rhombohedral Zr8O2Li3 in R-3m, #166, (01-12) surface plane
functional: ML-r²SCAN
ΔE_ads(CO) at the r²SCAN level: -3.58 eV

tetragonal Cr22Ga6Si2B2Mo in I4/mmm, #139, (001) surface plane
functional: ML-r²SCAN
N adsorption energy (r2SCAN): -2.02 eV

Nb2Ir6B in Fm-3m, (100) surface
functional: ML-RPBE
RPBE-calculated carbon adsorption energy ΔE_C*: 1.78 eV

cubic Pt2PdIn in F-43m, #216, (110) surface plane
functional: ML-r²SCAN
ΔE_ads(CO) at the r²SCAN level: -1.99 eV